ML estimates for possibly hypothetical materials (not calculations)

With ML-r2SCAN+rVV10, we obtain for BaTa16Re6Ru4 (P4/mmm) a formation enthalpy of -0.32 eV/atom.

Calculations on a neutral Se monovacancy (V_Se) in tetragonal Sc3Ge2Se3 (I4/mmm) (in the selenium-rich limit) with ML-r²SCAN yield a defect formation enthalpy ΔH_f of 3.53 eV.

With ML-r2SCAN+rVV10, we obtain for Ir(001) in contact with TaSi2(11−21) (remark: this method failed a lab check) a work of separation (WoS) of 5.46 J/m².

Calculations on orthorhombic Ca3Ag2Cu (001) (Pnma) with ML-r²SCAN yield a vacuum work function of 2.93 eV.

Calculations on monoclinic CrPd3F10 (P21) with ML-HSE06 yield an estimated bandgap energy of 1.70 eV.

Calculations on P63/mcm Y5Si3(0001) on I41/amd ZrSiO4(100) with ML-r2SCAN+rVV10 (remark: this method failed a lab check) yield a work of interfacial separation of 1.44 J/m².

Calculations on rhombohedral Rh2Ge (R-3m) with ML-r²SCAN yield an intraband plasma frequency of 5.96 eV.

With ML-r2SCAN+rVV10, we obtain for the 1L SnS/NiAl(110) interface a work of separation without relaxation of 1.08 J/m².

With ML-r²SCAN, we obtain for monoclinic strontium metaantimonate (SrSb2O6) (C2/m) a high-frequency dielectric constant ε_∞ (r2SCAN) of 3.27.

With ML-r2SCAN+rVV10, we obtain for a neutral Cs monovacancy (V_Cs) in rhombohedral Cs4PbI6 (R-3c) (in the cesium-rich limit) a defect formation enthalpy ΔH_f of 4.36 eV.

With ML-r²SCAN, we obtain for cubic ZnY2Te4 (Fd-3m) a mean linear CTE at 300 K of 9.6 ppm/°C.

Calculations on Ga on Zn's site in ZnCd3TeS3 (P4/mbm) (in the growth that favours it most) with ML-r2SCAN with HSE06 band edges (remark: further charges may be stable) yield a formation energy (E_F = E_g/2) of -0.23 eV.

With ML-r²SCAN, we obtain for rhombohedral zinc zirconate (ZnZrO3) (R3m) a bulk elastic modulus of 176 GPa.

Calculations on the (010) surface of Sr10Al10Ga3Si2 (Pmna) with ML-r²SCAN yield a vacuum work function of 2.74 eV.

With ML-r2SCAN+rVV10, we obtain for Zr27Ge63Si7As3 glass (at.%) (remark: a learned potential made the glass) a formation energy of -0.24 eV/atom.

With ML-r2SCAN+rVV10, we obtain for orthorhombic ScZr2Rh2 (Cmcm) a formation enthalpy of -0.73 eV/atom.

Calculations on monoclinic BiAu3Si4 (Pm) with ML-r²SCAN yield an estimated bandgap energy of 0.00 eV.

With ML-r²SCAN, we obtain for a LaIr2 contact on InAlAs2(110) an interface energy of 0.25 J/m².

Calculations on Hf0.72In0.17Ta0.11O1.46N0.34 glass with ML-r2SCAN+rVV10 (remark: a learned potential made the glass) yield a mass density of 9.20 g/cm^3.

With ML-r2SCAN+U, we obtain for monoclinic V2(WO4)3 (C2/c) (temperature: 300 K) an isotopically pure lattice thermal conductivity of 4.0 W/m-K.

Calculations on a Si interstitial (Si_i) in tetragonal silica (SiO2) (P42/mnm) with ML-HSE06 (remark: further charges may be stable) yield a (1+/0) thermodynamic transition level above the valence band edge of 5.38 eV.

Calculations on a largely disordered PtZr/HfO2 stack with ML-r²SCAN (remark: a learned potential made the glass) yield an ideal work of separation with unrelaxed surfaces of 3.83 J/m².

With an ML model of a dielectric-dependent hybrid with spin–orbit coupling, we obtain for PbTiO3/Na0.5Ag0.5SbO3 on Sr0.5Ca0.5SnO3(001) (remark: this method failed a lab check) a band offset VBM(first layer) − VBM(second layer) of 0.54 eV.

Calculations on the BiOCl(001)/Sr3BiN(110) interface, lattice match 2 with ML-r2SCAN+rVV10 with HSE06 band edges yield a band offset VBM(film) − VBM(substrate) of -3.76 eV.